Estimates, from a fitted model

potassium hexachloroplumbate | ML-estimated highest optical mode frequency | 341 cm⁻¹

RT ML-estimated highest phonon frequency of Ca2GaSnSbO8: 790 wavenumbers

K2NaGa0.97Tb0.03F6 has an ML-estimated highest optical phonon frequency of 633 cm-1 at room temperature.

The standard ML-estimated highest zone-centre phonon frequency of H6NiTi4O4 is 1497 cm⁻¹.

As for EuP3Pd5, its ML-estimated highest phonon frequency is 380 wavenumbers.

Pt(ClO3)2 is characterized by a room-temperature ML-estimated highest phonon frequency of 1069 cm^-1.

Regarding GdAgTe2, its ML-estimated highest Γ-point phonon frequency is 4.80 THz.